crystal & method & remark & separation work [J/m²] \\
\hline
Ca$_3$VN$_3$(100) grown on WSe$_2$(0001) & ML-r2SCAN+rVV10 & this method failed a lab check & 0.58 \\
GaSb(110) grown on Cu(110), lattice match 4 & ML-r2SCAN+rVV10 & this method failed a lab check & 1.87 \\
ErMg(100) grown on SrRuO$_3$(010) & ML-r2SCAN+rVV10 & this method failed a lab check & 6.50 \\
I41/amd Mg2NF(101) on Cmce BaSiN2(010) & ML-r2SCAN+rVV10 & this method failed a lab check & 0.71 \\
Li(100) grown on Cr(100) & ML-r2SCAN+rVV10 & this method failed a lab check & 1.63 \\
Ia-3 Ho2O3(110) on F-43m GaP(110), fit 2 & ML-r2SCAN+rVV10 & this method failed a lab check & 1.54 \\
P-3m1 BaMg2As2(0001) on R-3c GaH3(0001) & ML-r2SCAN+rVV10 & this method failed a lab check & 0.94 \\
W$_2$C(010) grown on NbAs(001) & ML-r2SCAN+rVV10 & this method failed a lab check & 5.07 \\
Cu$_3$TaTe$_4$(100) grown on ZrOS(110) & ML-r2SCAN+rVV10 & this method failed a lab check & 0.65 \\
P6/mmm LaCu2(10-11) on Cmmm CdUO4(010) & ML-r2SCAN+rVV10 & this method failed a lab check & 2.22 \\
Ag$_2$GeO$_3$(001) grown on LaBO$_3$(011) & ML-r2SCAN+rVV10 & this method failed a lab check & 1.43 \\
PtSi(101) grown on CuGaS$_2$(101), lattice match 2 & ML-r2SCAN+rVV10 & this method failed a lab check & 1.32 \\
Pnma Co2Si(001) on P21 HfZrO4(10-2) [ferroelectric hafnia (210)] & ML-r2SCAN+rVV10 & this method failed a lab check & 1.60 \\
P4/mmm Ba2Nb5O9(001) on P63/mmc PtSn(10-10) & ML-r2SCAN+rVV10 & this method failed a lab check & 1.05 \\
Cmc21 Si2N2O(100) on F-43m ZnS(110) & ML-r2SCAN+rVV10 & this method failed a lab check & 1.72 \\
TaN(10-10) (P-6m2) grown on Ti$_5$Si$_3$(10-10) & ML-r2SCAN+rVV10 & this method failed a lab check & 4.03 \\
Cr$_5$B$_3$(101) grown on YGe$_3$(010) & ML-r2SCAN+rVV10 & this method failed a lab check & 4.12 \\
Sb$_2$Te(0001) grown on Pb(111) & ML-r2SCAN+rVV10 & this method failed a lab check & 0.58 \\
Zr$_3$Al$_3$C$_5$(0001) grown on NdCd(111) & ML-r2SCAN+rVV10 & this method failed a lab check & 2.23 \\
P63/mcm Ti5Si3(10-10) on I4/mmm Mn2Au(001) & ML-r2SCAN+rVV10 & this method failed a lab check & 3.72 \\
FeF$_2$(110) grown on KErS$_2$(10-14) & ML-r2SCAN+rVV10 & this method failed a lab check & 0.93 \\
Nb$_4$N$_5$(001) grown on Zr(0001) & ML-r2SCAN+rVV10 & this method failed a lab check & 3.55 \\
Pt(111) grown on NaMgF$_3$(001) & ML-r2SCAN+rVV10 & this method failed a lab check & 0.60 \\
CuBS$_2$(110) grown on Sb$_2$Se$_3$(100) & ML-r2SCAN+rVV10 & this method failed a lab check & 0.22 \\